Surrogate-model predictions

tetragonal molybdenum dioxide (100)/Sc5Si3(10-10) stack | surrogate r²SCAN+rVV10 | work of interfacial separation: 3.26 J/m2
V3S(110)/ThIr5(0001) stack | surrogate r²SCAN+rVV10 | work of interfacial separation: 4.62 J/m2
P63/mmc Ru(0001) on Pm-3m Pd3Sn(111) | surrogate r²SCAN+rVV10 | work of interfacial separation: 3.88 J/m2
xenon(100)/Sr2In2O5(100) stack | surrogate r²SCAN+rVV10 | work of interfacial separation: 0.2 J/m2
dirhodium phosphide (110)/Cu3Al(001) stack | surrogate r²SCAN+rVV10 | work of interfacial separation: 2.84 J/m2
zirconium carbide (100)/indium monoselenide (0001) (P-6m2) stack | surrogate r²SCAN+rVV10 (remark: this method failed a lab check: work of separation) | work of interfacial separation: 0.53 J/m2
iron diphosphide (101)/MgAl2Se4(0001) stack | surrogate r²SCAN+rVV10 | work of interfacial separation: 0.31 J/m2
X1 oxyorthosilicate-type lanthanum oxyorthosilicate (−101)/copper(111) interface | surrogate r²SCAN+rVV10 (remark: this method failed a lab check: a work of adhesion's change between two substrates) | work of separation (WoS): 0.88 J/m2
P-3m1 SrMg2N2(0001) on Fddd Sc2S3(001) | surrogate r²SCAN+rVV10 | work of interfacial separation: 1.17 J/m2
cobalt monosilicide (111)/YIr2(111) stack | surrogate r²SCAN+rVV10 | work of interfacial separation: 3.63 J/m2
molybdenum disilicide (101)/niobium gallium carbide (0001) stack | surrogate r²SCAN+rVV10 | work of interfacial separation: 4.7 J/m2
Pm-3m Sc3InN(100) on Cmcm TaB(111) | surrogate r²SCAN+rVV10 | work of interfacial separation: 3.35 J/m2
niobium arsenide (001)/thorium oxytelluride (001) stack | surrogate r²SCAN+rVV10 (remark: this method failed a lab check: work of separation) | work of interfacial separation: 1.68 J/m2
BaNb4O6(001)/rhombohedral germanium telluride (11-20) stack | surrogate r²SCAN+rVV10 (remark: this method failed a lab check: work of separation) | work of interfacial separation: 0.87 J/m2
lithium orthoniobate (100)/cubic cadmium sulfide (100) stack | surrogate r²SCAN+rVV10 | work of interfacial separation: 0.57 J/m2
scandium aluminate (100)/rubidium hexachloroplumbate (110) stack | surrogate r²SCAN+rVV10 | work of interfacial separation: 0.42 J/m2
actinium dihydride (111)/copper dialuminide (110) stack | surrogate r²SCAN+rVV10 | work of interfacial separation: 1.66 J/m2
Pt3Ge2(100)/diplatinum silicide (101) stack | surrogate r²SCAN+rVV10 | work of interfacial separation: 2.87 J/m2
titanium(0001)/tantalum nitride (11-20) (P-6m2) stack | surrogate r²SCAN+rVV10 | work of interfacial separation: 5.15 J/m2
Cu3Au(100)/magnesium aluminate (100) stack | surrogate r²SCAN+rVV10 (remark: this method failed a lab check: work of separation) | work of interfacial separation: 1.35 J/m2
MnPd(101)/tungsten carbide (10-10) stack | surrogate r²SCAN+rVV10 | work of interfacial separation: 3.24 J/m2
ZrW2(100)/niobium diboride (11-20) stack | surrogate r²SCAN+rVV10 | work of interfacial separation: 5.28 J/m2
Cmcm ZrSi2(001) on Fm-3m TiN(100) | surrogate r²SCAN+rVV10 | work of interfacial separation: 1.7 J/m2
Ce(001) on Mg-ended KMgF3(001) (cubic perovskite structure) | surrogate r²SCAN+rVV10 (remark: this method failed a lab check: a work of adhesion's change between two substrates) | work of separation (WoS): 0.73 J/m2